1. In0.125Al0.875As0.875P0.125/In0.1875Al0.8125As0.75Sb0.25 on InP(001): ML-HSE06+SOC (remark: this method failed a lab check) electron barrier from the first layer into the second 0.26 eV
2. hexagonal CaMn8Fe15O32 (P-6m2, hexagonal): ML-r2SCAN+U (remark: without LO-TO splitting) top optical phonon 679 cm-1
3. triclinic Cu2FeRh3O7 (P-1, triclinic): ML-HSE06 hybrid DFT estimated band gap 1.96 eV
4. Sc3RuC4/ZnO(000-1) metal-semiconductor junction: ML-r2SCAN meta-GGA interface energy -4.60 J/m²
5. cubic ZrTa3C4 (Pm-3m, cubic), neutral vacancy on the Ta sublattice, in the tantalum-rich limit: ML-r2SCAN meta-GGA defect formation energy 4.18 eV
6. Sc3Sn (Pm-3n), (210) surface: ML-r2SCAN+rVV10 surface energy 1.44 J/m2
7. PdGe/β-Ga2O3(001) metal-semiconductor junction: ML-r2SCAN meta-GGA interface energy 1.52 J/m²
8. tetragonal AgSiVO6 (P42nm, tetragonal): ML-r2SCAN+U mean electron mass 2.50 m_e
9. Hf0.7Sr0.3O1.7/Si interface: ML-r2SCAN with hybrid band edges (remark: a learned potential made the glass; this method failed a lab check) electron barrier 1.61 eV
10. a-Ta22Sb22P12Se44 (at.%): ML-r2SCAN+rVV10 (remark: a learned potential made the glass) Young's modulus 38.0 GPa
11. hexagonal zirconium (Zr) (P63/mmc, hexagonal), isolated Zn solute atom: ML-r2SCAN meta-GGA heat of solution from its element -0.14 eV
12. triclinic SrZn2MgSi (P-1, triclinic): ML-r2SCAN meta-GGA shear modulus 36.1 GPa
13. tetragonal C12A7 (Ca12Al14O33) (I-4, tetragonal), interstitial Li atom: an ML model of the study of a defect (r2SCAN, against HSE06's band edges) (remark: further charges may be stable) defect's formation energy in mid-gap, under the growth that favours it -0.98 eV
14. La0.7Y0.3O1.29N0.14/InAs interface: ML-r2SCAN with hybrid band edges (remark: a learned potential made the glass; this method failed a lab check) electron barrier 2.78 eV
15. trigonal Li5AlSiSe2 (P-3m1, trigonal), vacancy on the Si sublattice, in the growth environment that most promotes this defect: ML-r2SCAN+rVV10 with HSE06 band edges (remark: further charges may be stable) formation energy with Fermi level in mid gap 1.61 eV
16. triclinic RbInBrF3 (P-1, triclinic), vacancy on the F sublattice: ML-DD-RSH-CAM (remark: further charges may be stable) transition level above valence band (0/-1) 5.38 eV
17. monoclinic Rb2CuCeSe3S (Cm, monoclinic): ML-r2SCAN meta-GGA bulk modulus 29.5 GPa
18. Cd3Fe gate on HfO2: ML-r2SCAN meta-GGA (remark: a learned potential made the glass) unrelaxed work of separation 0.60 J/m²
19. triclinic C6H8MnO10S2 (P-1, triclinic): ML-r2SCAN+rVV10 shear modulus 13.2 GPa
20. HfTe2–monolayer PtTe2 interface: ML-r2SCAN+rVV10 unrelaxed work of separation 0.25 J/m²
21. a-ZnO–SnO2–Ga2O3 (81.4 mol% ZnO, 15.5 mol% SnO2, 3.1 mol% Ga2O3): ML-r2SCAN meta-GGA (remark: a learned potential made the glass) static dielectric constant 13.3
22. junction between Ge1−xSnx (x = 0.125) and GaAs1−xSbx (x = 0.5) on InP(001): ML-HSE06+SOC (remark: this method failed a lab check) hole barrier from the first layer into the second 0.30 eV
23. hexagonal YHfSn (P63/mmc, hexagonal): ML-r2SCAN meta-GGA energy of formation -0.50 eV/atom
24. a-Ta2O5–Y2O3 (66 mol% Ta2O5, 34 mol% Y2O3): ML-r2SCAN meta-GGA (remark: a learned potential made the glass) static dielectric constant 18.9